Estimated by a model fitted to DFT

Pm-3m KMgF3(100) on R-3m NaYS2(0001) by ML-r²SCAN+rVV10 => W_sep 0.75 J/m^2
BaHI(001) (P4/nmm) deposited on HfS3(001) (P21/m) by ML-r²SCAN+rVV10 => W_sep 0.19 J/m^2
Cu2SnTe3(101) (Imm2) deposited on Gd2BiO2(001) (I4/mmm) by ML-r²SCAN+rVV10 => W_sep 1.6 J/m^2
Si-ended 312 MAX-type Ti3SiC2(0001) with a Pt3Sn(111) overlayer by ML-r²SCAN+rVV10 (remark: this method has passed no lab check, and failed one on pairs that react) => W_sep 3.66 J/m^2
LaRh(010) (Cmcm) deposited on Sn(110) (I41/amd) by ML-r²SCAN+rVV10 => W_sep 2.08 J/m^2
LaSb(100) (Fm-3m) deposited on Pt2Ge3(100) (Pnma) by ML-r²SCAN+rVV10 => W_sep 1.69 J/m^2
CaAg(001) (Cmcm) deposited on Ti3Al(0001) (P63/mmc) by ML-r²SCAN+rVV10 => W_sep 2.15 J/m^2
Ta2GaC(0001) (P63/mmc) deposited on MgAu(110) (Pm-3m) by ML-r²SCAN+rVV10 => W_sep 3.41 J/m^2
Pt2Ge3(201) (Pnma) deposited on HfTe2(0001) (P-3m1) by ML-r²SCAN+rVV10 => W_sep 0.55 J/m^2
Fm-3m Cu(100) on R-3 CaMgC2O6(10-14) by ML-r²SCAN+rVV10 (remark: this method failed a lab check: work of separation) => W_sep 0.58 J/m^2
Ta2Se(001) (P4/nmm) deposited on ScAs(100) (Fm-3m) by ML-r²SCAN+rVV10 => W_sep 0.43 J/m^2
Os(0001) (P63/mmc) deposited on ZrB2(11-20) (P6/mmm) by ML-r²SCAN+rVV10 => W_sep 4.7 J/m^2
SrPd5(11-21) (P6/mmm) deposited on Na(110) (Im-3m) by ML-r²SCAN+rVV10 => W_sep 1.56 J/m^2
RbTbSe2(10-11) (R-3m) deposited on Se(10-10) (P3121) by ML-r²SCAN+rVV10 => W_sep 0.33 J/m^2
Pt6Si5(001) (P21/m) deposited on Zr2Si(211) (I4/mcm) by ML-r²SCAN+rVV10 => W_sep 3.59 J/m^2
BaSiF6(10-10) (R-3m) deposited on TeO3(01-12) (R-3c) by ML-r²SCAN+rVV10 => W_sep 0.64 J/m^2
I4/mmm Ba2HfS4(001) on I41/a BaWO4(001) by ML-r²SCAN+rVV10 => W_sep 0.52 J/m^2
Pm(0001) (P63/mmc) deposited on HfSi(001) (Pnma) by ML-r²SCAN+rVV10 => W_sep 2.48 J/m^2
Nb2Se(001) (C2/m) deposited on Ta2O5(111) (C2/c) by ML-r²SCAN+rVV10 (remark: this method failed a lab check: work of separation) => W_sep 0.66 J/m^2
PrCd(111) (Pm-3m) deposited on NbSi2(0001) (P6222) by ML-r²SCAN+rVV10 => W_sep 2.5 J/m^2
Pa-3 RuSe2(100) on Pnma LaInO3(100) by ML-r²SCAN+rVV10 => W_sep 0.8 J/m^2
MgB2(0001) (P6/mmm) deposited on ZrMo2(111) (Fd-3m) by ML-r²SCAN+rVV10 => W_sep 7.34 J/m^2
TiAl(101) on ZrO2(110) (polar orthorhombic hafnia structure) by ML-r²SCAN+rVV10 (remark: this method failed a lab check: a work of adhesion's change between two substrates) => W_sep 2.02 J/m^2
Pt3Te4(0001) (R-3m) deposited on BeTe(100) (F-43m) by ML-r²SCAN+rVV10 (remark: this method failed a lab check: work of separation) => W_sep 0.44 J/m^2
Fd-3m LaNi2(100) on Pnnm PtGe2(010) by ML-r²SCAN+rVV10 => W_sep 2.76 J/m^2
PtIn2(111) (Fm-3m) deposited on MnIr(110) (P4/mmm) by ML-r²SCAN+rVV10 => W_sep 2.69 J/m^2
YPt3(100) (Pm-3m) deposited on As2Te3(100) (C2/m) by ML-r²SCAN+rVV10 (remark: this method failed a lab check: work of separation) => W_sep 2.25 J/m^2
TiAl(001) (P4/mmm) deposited on InAs(110) (F-43m) by ML-r²SCAN+rVV10 (remark: this method failed a lab check: work of separation) => W_sep 2.79 J/m^2
WSi2(110) (I4/mmm) deposited on In(101) (I4/mmm) by ML-r²SCAN+rVV10 => W_sep 1.8 J/m^2
NiSi2(111) (Fm-3m) deposited on TiSi(001) (Pnma) by ML-r²SCAN+rVV10 => W_sep 2.89 J/m^2
CoSi2(110) (Fm-3m) deposited on ZrS(001) (P4/nmm) by ML-r²SCAN+rVV10 => W_sep 1.66 J/m^2
Sb2Te2Se(0001) (R-3m) deposited on MgB4(100) (Pnma) by ML-r²SCAN+rVV10 => W_sep 0.47 J/m^2